Machine-learning estimates, not calculations

ML-predicted r2SCAN+rVV10 predicts that C2/c GdNbO4(110) covered by I4_1/a AgTcO4(101) has a work of separation of 1.4 J/m².
ML-predicted r2SCAN+rVV10 gives Cmcm YGe3(001) on Cmcm CaTi2O4(010) a work of separation of 1.7 J/m².
ML-predicted r2SCAN+rVV10 predicts that thortveitite-structured Sc2Si2O7(110) with a CuPd(110) overlayer (remark: this method failed a lab check: a work of adhesion's change between two substrates) has a work of separation of 1 J/m².
ML-predicted r2SCAN+rVV10 predicts that Pm-3n Nb3Pt(100) on I4/mmm NbPd3(001) has a work of separation of 4.7 J/m².
ML-predicted r2SCAN+rVV10 predicts that Pm-3m Ti3AlC(110) covered by Im-3m Ta(100) has a work of separation of 4.5 J/m².
ML-predicted r2SCAN+rVV10 predicts that P6_3/mmc Lu(10-10) covered by Fm-3m Ca(100) has a work of separation of 1.5 J/m².
ML-predicted r2SCAN+rVV10 predicts that I4/mmm TiAl3(001) covered by Pm-3m NbRh3(110) has a work of separation of 4.8 J/m².
ML-predicted r2SCAN+rVV10 predicts that P63/mmc Ti(0001) on I4/mcm Hf2Si(101) has a work of separation of 4.1 J/m².